Q: What does ML-r2SCAN give for Cu3LaSb2 [#11]?
A: The ρλ product along the best axis is 67 ×10⁻¹⁶ Ω m².

Q: What does ML-r2SCAN give for AuIr2Rh [#123]?
A: The ρλ product along the best axis is 5.6 ×10⁻¹⁶ Ω m².

Task: estimate the ML-r²SCAN+rVV10 result for Sc5Sr3Ba2Sb3As2 [#65].
Answer: ρλ product along the best axis 32 ×10⁻¹⁶ Ω m²

Task: estimate the ML-r²SCAN+rVV10 result for BaScAs [I4/mmm].
Answer: ρλ product along the best axis 25 ×10⁻¹⁶ Ω m²

Q: What does ML-r2SCAN give for Ta3Au2Rh [P4/mmm]?
A: The ρλ product along the best axis is 7 ×10⁻¹⁶ Ω m².

Q: What does ML-r2SCAN give for Fe8Al [R-3]?
A: The ρλ product along the best axis is 10 ×10⁻¹⁶ Ω m².

Task: estimate the ML-r2SCAN result for La3Cu4Ga4 [Immm].
Answer: ρλ product along the best axis 12 ×10⁻¹⁶ Ω m²

Task: estimate the ML-r2SCAN result for AuPt3Sc2Si4 [#115].
Answer: ρλ product along the best axis 13 ×10⁻¹⁶ Ω m²

Q: What does ML-r²SCAN+U give for Ag2NiPdF8 [P2/m]?
A: The ρλ product along the best axis is 86 ×10⁻¹⁶ Ω m².

Q: What does ML-r2SCAN give for MnZr3Ta4 [#123]?
A: The ρλ product along the best axis is 7 ×10⁻¹⁶ Ω m².

Task: estimate the ML-r2SCAN result for Zn2Ni5Hf [#139].
Answer: ρλ product along the best axis 14 ×10⁻¹⁶ Ω m²

Task: estimate the ML-r2SCAN result for CoFe4Cr [#123].
Answer: ρλ product along the best axis 11 ×10⁻¹⁶ Ω m²